Machine-learning estimates.

According to ML-r2SCAN, tetragonal KThGe₂Se₇ [No. 111] has a mean electron effective mass of 0.7 electron masses.
At the ML-r2SCAN+rVV10 level, C16H2Cr2F10N4 [P-1] shows a mean electron effective mass of 6 electron masses.
According to ML-r2SCAN, GeSO4 [Pnma] has a mean electron effective mass of 1.2 electron masses.
At the ML-r2SCAN+U level, tetragonal CuNiHfO₄ [No. 91] shows a mean electron effective mass of 5 electron masses.
According to ML-r2SCAN, triclinic Y₂W₃O₁₂ [No. 2] has a mean electron effective mass of 5 electron masses.
According to ML-r2SCAN+U, monoclinic Sr₃BiMnO₆ [No. 14] has a mean electron effective mass of 1.6 electron masses.
According to ML-r2SCAN+rVV10, Cr3H2C3BrO4 [C2/c] has a mean electron effective mass of 7 electron masses.
According to ML-r2SCAN+rVV10, monoclinic SrSn₃S₄ [No. 5] has a mean electron effective mass of 0.4 electron masses.
According to ML-r2SCAN, MgSnV2O7 [P-1] has a mean electron effective mass of 5 electron masses.
According to ML-r2SCAN+rVV10, monoclinic C₁₀H₁₂ClNO₃ [No. 9] has a mean electron effective mass of 8 electron masses.
According to ML-r2SCAN+rVV10, monoclinic AlH₁₆C₁₄N₅ [No. 4] has a mean electron effective mass of 5 electron masses.
According to ML-r2SCAN+U, orthorhombic ScCuO₃ [No. 62] has a mean electron effective mass of 1.4 electron masses.
At the ML-HSE06+SOC level, monoclinic Cu₂HgAl₂Se₅ [No. 8] shows a mean electron effective mass of 0.15 electron masses.
At the ML-r2SCAN+rVV10 level, trigonal CsBiNiBr₆ [No. 149] shows a mean electron effective mass of 18 electron masses.
According to ML-r2SCAN+rVV10, triclinic SiSb₃PtSe₃S₆ [No. 1] has a mean electron effective mass of 1.5 electron masses.
At the ML-r2SCAN level, BaGaO2Br [Cmcm] shows a mean electron effective mass of 0.4 electron masses.